Estimates for ideal, clean interfaces

Pmmn RuB2(001) on I41/amd HfSiO4(110)
functional: ML-estimated r2SCAN+rVV10
remark: this method failed a lab check: work of separation
work of interfacial separation: 1.47 J m⁻²

TiSi2(111) (Fddd) on a BaO2(001) substrate
functional: ML-estimated r2SCAN+rVV10
remark: this method failed a lab check: work of separation
work of interfacial separation: 3.19 J m⁻²

WC(10-10) on a TiAl(101) substrate
functional: ML-estimated r2SCAN+rVV10
work of interfacial separation: 4.64 J m⁻²

K(111) on a W2B(101) substrate
functional: ML-estimated r2SCAN+rVV10
work of interfacial separation: 1.23 J m⁻²

BaPd(111) on a Ni3N(11-21) substrate
functional: ML-estimated r2SCAN+rVV10
work of interfacial separation: 2.35 J m⁻²

CoCr2O4(100) on a Ba2CaWO6(001) substrate
functional: ML-estimated r2SCAN+rVV10
work of interfacial separation: 2.18 J m⁻²

TaRu(111) on a ThOTe(001) substrate
functional: ML-estimated r2SCAN+rVV10
remark: this method failed a lab check: work of separation
work of interfacial separation: 1.66 J m⁻²

Y3Ge4(001) on a TlBiTe2(0001) substrate
functional: ML-estimated r2SCAN+rVV10
remark: this method failed a lab check: work of separation
work of interfacial separation: 0.78 J m⁻²

Cd(0001) on top of fluorite-structured CaF2(110)
functional: ML-estimated r2SCAN+rVV10
remark: this method failed a lab check: a work of adhesion's change between two substrates
work of separation (WoS): 0.39 J m⁻²

Rh(111) on PdSi(111) (MnP structure)
functional: ML-estimated r2SCAN+rVV10
remark: this method has passed no lab check, and failed one on pairs that react
work of separation (WoS): 3.97 J m⁻²

Zn(0001) on a Ni3Si(111) substrate
functional: ML-estimated r2SCAN+rVV10
work of interfacial separation: 2.88 J m⁻²

Fm-3m Ni(111) on I-42d AgGaTe2(110)
functional: ML-estimated r2SCAN+rVV10
remark: this method failed a lab check: work of separation
work of interfacial separation: 1.71 J m⁻²

Im-3m Nb(110) on P6/mmm SrPd5(11-21)
functional: ML-estimated r2SCAN+rVV10
work of interfacial separation: 3.97 J m⁻²

P63/mmc Ru(10-11) on P42/mnm CoF2(101)
functional: ML-estimated r2SCAN+rVV10
remark: this method failed a lab check: work of separation
work of interfacial separation: 1.29 J m⁻²

Cu(111) on an Y3GaO6(110) substrate
functional: ML-estimated r2SCAN+rVV10
remark: this method failed a lab check: work of separation
work of interfacial separation: 0.97 J m⁻²

cubic SrZrO3(100) on a HfO2(010) (Pbca) substrate
functional: ML-estimated r2SCAN+rVV10
work of interfacial separation: 1.94 J m⁻²

CsCuO(010) on a KHgF3(110) substrate
functional: ML-estimated r2SCAN+rVV10
work of interfacial separation: 0.69 J m⁻²

HfO2(010) (Pbca) on an OsAl2(001) substrate
functional: ML-estimated r2SCAN+rVV10
work of interfacial separation: 2.46 J m⁻²

tetragonal BaTiO3(100) on a NaInSe2(10-11) substrate
functional: ML-estimated r2SCAN+rVV10
work of interfacial separation: 0.76 J m⁻²

ZrSiSe(001) on a CsBr(110) substrate
functional: ML-estimated r2SCAN+rVV10
remark: this method failed a lab check: work of separation
work of interfacial separation: 0.27 J m⁻²

HfTe3(001) on a Ti(0001) substrate
functional: ML-estimated r2SCAN+rVV10
work of interfacial separation: 2.22 J m⁻²

P6/mmm TiB2(0001) on P21/m Ir4Si5(001)
functional: ML-estimated r2SCAN+rVV10
work of interfacial separation: 5.08 J m⁻²

RbTbSe2(0001) on a GdVO4(100) substrate
functional: ML-estimated r2SCAN+rVV10
work of interfacial separation: 0.32 J m⁻²

ScS(100) on a GeAsSe(001) substrate
functional: ML-estimated r2SCAN+rVV10
remark: this method failed a lab check: work of separation
work of interfacial separation: 0.79 J m⁻²